- Ni$_{4}$OF$_{6}$ (P$\bar{1}$): ML-r2SCAN+U+rVV10 and HSE06 ε$_{s}$ 5.71
- Mg4RuSi4 (C2/m), (131) surface: ML-r²SCAN E$_{vac}$ − E$_{F}$ 4.11 eV
- P4/mmm NbRu(101) on Fm-3m YN(100): ML-r2SCAN+rVV10 with HSE06 band edges (remark: this method failed a lab check) barrier height Φ$_{Bn}$ -0.19 eV
- Zn$_{x}$Cd$_{1-x}$Te (x = 0.3125)/Hg$_{x}$Cd$_{1-x}$Te (x = 0.3125) heterojunction on InSb(110): ML-HSE06 with spin–orbit coupling (remark: this method failed a lab check) E$_{c}$(second layer) - E$_{c}$(first layer) -0.39 eV
- TcTe$_{2}$(001) slab (P$\bar{1}$): an ML model of the study of adsorption in HSE06+D4 (starting from r2SCAN's structures) energy of adsorption of CO from the D4-corrected HSE06 hybrid functional -0.26 eV
- bilayer Mg2Al2Se5: ML-r2SCAN+rVV10 (remark: this method failed a lab check) work of adhesion (W$_{ad}$) 0.239 J/m^2
- Ti$_{2}$Sc$_{2}$O$_{5}$S$_{2}$ (I4/mmm), temperature: 300 K: ML-r²SCAN isotopically pure lattice thermal conductivity 7.1 W/mK
- SGaN2 (Pmc21), Ga and S on each other's sites, charge: 0: ML-r²SCAN energy required to interchange two atoms on nearby lattice sites 2.26 eV